Output of a DFT surrogate for materials that may not exist

1. tetragonal Mn1 O7 Sr3 Ti1 in I4mm, No. 107: ML-r2SCAN+U predicted band gap Eg 0.95 eV
2. AgIn5Hf2(YO3)8 in R-3: ML-r2SCAN formation energy per atom -3.07 eV atom⁻¹
3. monoclinic Hf1 Rb2 S1 Se2 in C2/m, No. 12: ML-r2SCAN+rVV10 effective mass (holes) 1.12 m0
4. amorphous Zr0.7Sm0.3O1.85 on 4H-SiC: ML-r2SCAN with hybrid band edges (remark: a learned potential made the glass; this method failed a lab check; 4f levels left out) conduction band offset of Zr0.7Sm0.3O1.85 with respect to 4H-SiC 0.25 eV